PbCu32Hg15O64 (I-4) by ML-r²SCAN+U => E_form -0.6 eV atom⁻¹
Ti3Ir4Al (I4/mmm) by ML-r2SCAN => E_form -1.0 eV atom⁻¹
KSc(CO3)2 (R-3) by ML-r2SCAN => average electron effective mass 1.7 m_e
a-HfScOxNy (Hf:Sc = 68:32, O:N = 52:48) by ML-r²SCAN+rVV10 (remark: a learned potential made the glass) => Young's modulus 158 GPa
junction between β-Al0.5In0.25Ga1.25O3 and β-(AlxIn1−x)2O3 (x = 0.75) (substrate: β-Ga2O3(010)) by an ML model of a dielectric-dependent hybrid + SOC (remark: this method failed a lab check) => conduction band lineup (second layer measured from the first layer) 0.6 eV
C4H6BScF5N2 (C2/c) by ML-r²SCAN+rVV10 and HSE06 => high-frequency dielectric constant 2.4
AgGeBO3 (P63) by ML-HSE06 (remark: without LO-TO splitting) => maximum zone-center phonon frequency (no LO-TO splitting) 1368 cm^-1
IrCr (P213) by ML-r2SCAN => compression modulus 227 GPa
VN(100) [Fm-3m] on top of Sr3V2O8(0001) [R-3m] by ML-r²SCAN+rVV10 (remark: this method failed a lab check) => work of separation per unit area 0.6 J/m^2
AgP3Se6 (R3) by ML-HSE06 => estimated energy band gap 1.9 eV
a-Se95W5 by ML-r²SCAN+rVV10 (remark: a learned potential made the glass) => ΔE_form 0.0 eV atom⁻¹
ordered RuSi0.5Ge0.5Ga2 (P42/m), temperature: 300 by ML-r2SCAN => isotropic average of the lattice thermal conductivity tensor at room temperature without isotopic disorder (phonon Boltzmann equation, r2SCAN meta-GGA) 4 W m⁻¹ K⁻¹
Ru(0001) bonded to β-gallia-type Ga2O3(010) by ML-r²SCAN+rVV10 (remark: this method failed a lab check) => interface separation energy 2.4 J/m^2
In7Co7AgRh (P4mm) by ML-r²SCAN+rVV10 => E_form 0.0 eV atom⁻¹
1L-α-In2Se3 (tetrahedral In down) on a Pb(100) electrode by ML-r²SCAN+rVV10 => unrelaxed work of adhesion 0.3 J/m^2
Mo2(LuO4)(Lu2O7) (C2) by ML-r²SCAN+U => hole effective mass mh* 9 m_e